Surrogate-model predictions

Calculations on nitrogen in place of one oxygen atom paired with sodium in place of one hafnium atom in monoclinic HfO2 (space group P21/c) with ML-predicted HSE06 yield a binding energy for all-neutral constituents of 3.97 eV.